Estimates, from a fitted model

Columns: ML-estimated formation enthalpy [eV/atom]; ML-estimated thermal conductivity λ [W/(cm K)]; ML-estimated bulk modulus [gigapascals]; ML-estimated average atomic volume [Å³ per atom]
Ba2SeO5 -2.3 0.0159 62 16.67
orthorhombic AlBrO (space group Pmmn) -2.5 0.060 42 17.83
V2PdS5 -0.8 0.0470 52 17.22
YbOs2 -0.23 0.103 210 17.53
Sc14Co51 -0.27 0.186 150 13.06
SrH8O4F2 (space group Pbcn) -1.7 0.0144 28 9.49
MnBr2(H2O)2 -1.1 0.0137 22 14.63
Zr2CS5 -1.3 0.0296 39 21.2
La5Te3 -1.3 0.0367 52 32.7
hexagonal Ag2.4Ga0.6 (space group P-62m) -0.03 0.89 100 16.72
Al45Ni2Tb3 -0.22 0.302 90 17.18
YbAgCH2O5 -1.8 0.0205 68 10.91
TbNbTiO6 -3.4 0.0211 150 12.17
Ca2CrO5 -2.7 0.0300 62 14.13
rhombohedral PtSnF6 (space group R-3m) -2.0 0.0253 25 14.15
Cu3Ge2Se7 -0.29 0.0234 42 22.2